Compound & Symmetry & Method & Bulk over shear modulus \\
\hline
MgMnP$_{2}$O$_{7}$ & P2$_{1}$/c & ML-r2SCAN+U & 1.88 \\
Ba3TiMnB6 & R-3m & ML-r2SCAN meta-GGA & 1.64 \\
Sr5Y3In3Co6 & P-62m & ML-r2SCAN meta-GGA & 2.25 \\
BaCa$_{2}$Pt$_{2}$ & I4/mmm & ML-r2SCAN meta-GGA & 2.45 \\
Li$_{2}$MoTe$_{4}$O$_{12}$ & C2/c & ML-r2SCAN meta-GGA & 1.59 \\
Ba4Ge17Pt2Se3 & Amm2 & ML-r2SCAN+rVV10 & 1.80 \\
CaIn2 & Imma & ML-r2SCAN meta-GGA & 2.18 \\
EuAs5Au & R-3m, rhombohedral & ML-r2SCAN meta-GGA & 2.38 \\
ScSiGa & C2/m & ML-r2SCAN meta-GGA & 1.68 \\
Mn$_{4}$AlGe$_{3}$ & Pmm2 & ML-r2SCAN meta-GGA & 1.35 \\
Mg$_{2}$Rh$_{2}$Ga$_{3}$ & C2/m & ML-r2SCAN meta-GGA & 2.34 \\
Ca$_{2}$Pt$_{2}$NbGe$_{3}$ & Cm & ML-r2SCAN meta-GGA & 2.08 \\
La5ZnIn4 & P4/mmm & ML-r2SCAN meta-GGA & 2.14 \\
Ta$_{2}$P$_{5}$ & Pnma & ML-r2SCAN meta-GGA & 1.58 \\
ScAlSn & P-62m & ML-r2SCAN meta-GGA & 2.49 \\
Mg$_{2}$CrTaO$_{6}$ & P6$_{3}$/mmc & ML-r2SCAN+U & 1.93 \\